crystal & space group & functional & ion-clamped dielectric constant \\
\hline
C$_7$H$_4$FeN$_2$O$_6$ & Pna2$_1$, orthorhombic & ML-HSE06 & 3.07 \\
selenate jarosite KFe$_3$Se$_2$O$_{14}$H$_6$ & - & ML-HSE06 & 3.23 \\